Calculated results with some random noise added

Compound; Symmetry; Case; Functional; Pairing energy for Si_{Hf} (q = +1) + Ti_{Hf} (q = 0) -> (Si_{Hf}-Ti_{Hf}) (q = +1) (positive if bound) [eV]
o-HfO2; Pca21; (Ti_{Hf}–Si_{Hf}) defect complex; approximate hybrid DFT (HSE06); -0.05